Surrogate-model predictions for known or invented materials (not simulated directly):

[ML-r2SCAN+U] NaAl(GeSe₄)₂ (space group C2/m, No. 12) (remark: without LO-TO splitting): maximum zone-center phonon frequency (no LO-TO splitting) = 352 cm⁻¹
[ML-HSE06 hybrid DFT] C₁₁H₉W₃O₂ (space group P2₁, No. 4): estimated energy band gap = 1.84 eV
[ML-r2SCAN meta-GGA] Pu₄SnS₆ (space group Cc, No. 9): effective mass of electrons = 12.2 m_e
[ML-r2SCAN+rVV10 with HSE06 band edges] tetragonal Cu₂CdGeSe₄ (001) covered by orthorhombic V₂B₃ (010) (remark: this method failed a lab check): E_c − E_F at the interface = 0.21 eV
[ML-HSE06+SOC] In₀.₃₁₂₅Al₀.₃₁₂₅Ga₀.₃₇₅As₀.₅Sb₀.₅/In₀.₁₈₇₅Al₀.₈₁₂₅As₀.₉₃₇₅Sb₀.₀₆₂₅ on In₀.₃₁₂₅Al₀.₂₅Ga₀.₄₃₇₅As(110) (remark: this method failed a lab check): conduction-band offset (In₀.₁₈₇₅Al₀.₈₁₂₅As₀.₉₃₇₅Sb₀.₀₆₂₅ minus In₀.₃₁₂₅Al₀.₃₁₂₅Ga₀.₃₇₅As₀.₅Sb₀.₅) = 0.20 eV
[ML-r2SCAN+rVV10] bilayer Nb2CuSe4 (remark: this method failed a lab check): interlayer separation energy = 0.402 J m-2
[ML-r2SCAN meta-GGA] Pd₉GaSb₂ (space group P4/mmm, No. 123): bulk modulus B_0 = 167 GPa
[ML-DD-RSH-CAM] AlSbO₃ (space group R3m, No. 160), O self-interstitial (Oᵢ) (remark: further charges may be stable): (+1/0) thermodynamic transition level above the valence band edge = 1.23 eV
[ML-r2SCAN+D4] BiGeSe₂Br(100) surface (space group C2/m, No. 12): ionization potential (IP) = 5.35 eV
[an ML model of the study of adsorption in HSE06+D4 (starting from r2SCAN's structures)] Hf₂BeGa₃(101̄1) surface (space group R3̄m, No. 166): energy of adsorption of OH from the D4-corrected HSE06 hybrid functional = -1.66 eV
[ML-r2SCAN+D3] amorphous Ge13Si8Se79 (remark: a learned potential made the glass): ΔE_f = -0.14 eV per atom
[ML-r2SCAN with HSE06 band edges] MgMnTe4 (space group P21/c), Mg vacancy (remark: further charges may be stable): (0/-1) thermodynamic transition level above the valence band edge = 0.08 eV
[ML-r2SCAN meta-GGA] RbSnPSbAs (space group R3m, No. 160): isotopically pure average lattice thermal conductivity at 300 K (r2SCAN, BTE) = 2.70 W/m-K
[ML-r2SCAN+rVV10] glassy titanium tungsten oxide (Ti₀.₅W₀.₅O₂.₅) (remark: a learned potential made the glass): E-modulus = 58 GPa
[ML-r2SCAN meta-GGA] Sr4NiI2O4 (space group P41), neutral O vacancy, O-rich: ΔE_f = 4.38 eV
[ML-r2SCAN meta-GGA] Cs2KCr(CN)6 (space group P21/c) (remark: without LO-TO splitting): maximum zone-center phonon frequency (no LO-TO splitting) = 2266 cm⁻¹
[ML-r2SCAN meta-GGA] Sr₉Th₆U₃Mo₂N₂₁ (space group P1̄, No. 2): shear modulus μ = 70 GPa
[ML-r2SCAN meta-GGA] NaAlSi₅ (space group Cmc2₁, No. 36): clamped-ion permittivity ε_∞ computed with the r2SCAN functional = 12.3
[ML-r2SCAN+rVV10 with HSE06 band edges] In (001)/single-layer Bi₂Te₃ (remark: this method failed a lab check): E_c − E_F at the interface = -0.75 eV
[ML-r2SCAN meta-GGA] Al₂O₃ covered by largely disordered RuPb (remark: a learned potential made the glass): unrelaxed W_sep = 0.38 J m-2
[ML-r2SCAN meta-GGA] B4Ti3O12 (space group C2/m), temperature: 300: isotopically pure average lattice thermal conductivity at 300 K (r2SCAN, BTE) = 8.7 W/m-K
[ML-r2SCAN with HSE06's shift] amorphous Mo89Mg11 oxynitride with 38% N (remark: a learned potential made the glass; this method failed a lab check): estimated E_Tauc = 3.03 eV
[ML-r2SCAN and HSE06] CaBiTi(PO₄)₃ (space group R3c, No. 161): high-frequency dielectric constant = 3.35
[an ML model of a dielectric-dependent hybrid+SOC] KTaₓNb₁₋ₓO₃ (x = 0.5)/SrZrₓGe₁₋ₓO₃ (x = 0.75) on Sr₀.₅Pb₀.₅TiO₃(001) (remark: this method failed a lab check): conduction-band offset (SrZr₀.₇₅Ge₀.₂₅O₃ minus KTa₀.₅Nb₀.₅O₃) = 2.66 eV